formula & space group & case & method & remark & result \\
\hline
Sb(0001) on top of rock salt-type LiF(110) & - & - & ML-r2SCAN+rVV10 & this method failed a lab check & work of separation 0.23 J/m² \\
amorphous 58.2SiO2–26.2Na2O–12.8B2O3–2.8Li2O (mol%) & - & - & ML-r2SCAN+rVV10 & a learned potential made the glass & Young's modulus 44.5 GPa \\
a-Ge32Al5Sb43Se20 & - & - & an ML model of a learned potential & - & density 5.31 g/cm³ \\
tetragonal Y2MgGa10Cu6Rh4 & P-4m2 & - & ML-r²SCAN & - & estimated band gap 0.00 eV \\
rhombohedral ordered Ga0.5Al0.5F3 & R-3 & (11-20) facet, from the bulk band edges & ML-r²SCAN & - & ionization energy 11.72 eV \\
tetragonal Cr2SnP2 & P-4c2 & - & ML-HSE & - & estimated band gap 0.00 eV \\
amorphous 44.9Al2O3–26.8HfO2–12.6Y2O3–15.7ZrO2 (mol%) & - & - & ML-r2SCAN with HSE06's shift & a learned potential made the glass; this method failed a lab check & estimated Tauc gap 5.67 eV \\
F-43m BN(110) on Cmcm Sr2Ta2O7(010) & - & - & ML-r2SCAN+rVV10 with HSE06 band edges & - & valence offset (film less substrate) 1.50 eV \\